The (001) surface of Tl2S5 (P212121) was studied in ML-r2SCAN+rVV10, where its ionization potential equals 5.02 eV.
The (0001) surface of CdCl2 (P-3m1) was studied in ML-r2SCAN+rVV10, where its ionization potential equals 8.27 eV.
A (010) slab of HfAuNaO3 (No. 8) was studied in ML-r²SCAN, where its ionization potential equals 4.56 eV.
The (100) surface of Na2Mg2W3O12 (P213) was studied in ML-r²SCAN, where its ionization potential equals 7.14 eV.
A (010) slab of Ag3Zn4AlAc2O10 (No. 2) was studied in ML-r²SCAN, where its ionization potential equals 5.15 eV.
A (120) slab of Zn4Gd8Ba5O21 (No. 87) was studied in ML-r2SCAN+rVV10, where its ionization potential equals 4.34 eV.
A (10-2) slab of Nd2Si2Bi2N2O15 (No. 14) was studied in ML-r²SCAN (remark: 4f levels left out), where its ionization potential equals 6.78 eV.
Within ML-r2SCAN+rVV10, a (21-30) slab of CdNaAs (No. 186) is found to have an ionization potential of 3.70 eV.
Within ML-r²SCAN, a (100) slab of OsScBa2O6 (No. 225) is found to have an ionization potential of 2.73 eV.
The (100) surface of BaMnSiSe4 (P21/m) was studied in ML-r2SCAN+rVV10, where its ionization potential equals 5.04 eV.
A (001) slab of SmTaO4 (samarium orthotantalate) (No. 88) was studied in ML-r²SCAN (remark: 4f levels left out), where its ionization potential equals 7.44 eV.
The (03-32) surface of HfZrGeO6 (P321) was studied in ML-PBEsol, where its ionization potential equals 6.99 eV.
A (01-11) slab of CrRbTe2 (No. 164) was studied in ML-r²SCAN, where its ionization potential equals 3.66 eV.
Within ML-r²SCAN, the (11-1) surface of ZnMn2O4 (Cm) is found to have an ionization potential of 4.68 eV.
A (001) slab of MgSrNaSbO (No. 47) was studied in ML-r2SCAN+rVV10, where its ionization potential equals 3.01 eV.
Within ML-r²SCAN, a (01-12) slab of PdCdF6 (No. 148) is found to have an ionization potential of 9.26 eV.
Within ML-r²SCAN, a (10-3) slab of Zr2Tl2Ag4O7 (No. 14) is found to have an ionization potential of 5.09 eV.
Within ML-r2SCAN+rVV10, a (001) slab of Hf2Cs2O5 (No. 12) is found to have an ionization potential of 4.48 eV.
Within ML-r²SCAN, the (111) surface of BaNb4Cd3N4O8 (P4/mmm) is found to have an ionization potential of 4.89 eV.
A (100) slab of Sn4Al2Y2S7O7 (No. 19) was studied in ML-r²SCAN, where its ionization potential equals 6.07 eV.
The (010) surface of Hf6ScBe2AlN6O8 (P21/c) was studied in ML-r²SCAN, where its ionization potential equals 5.35 eV.
The (110) surface of Tl2ZnIn2S5 (I-42d) was studied in ML-r2SCAN+rVV10, where its ionization potential equals 5.51 eV.
Within ML-r²SCAN, a (110) slab of MnAs2O4 (No. 135) is found to have an ionization potential of 4.98 eV.
Within ML-r2SCAN+rVV10, the (011) surface of Ba2GaYS5 (Pnma) is found to have an ionization potential of 4.80 eV.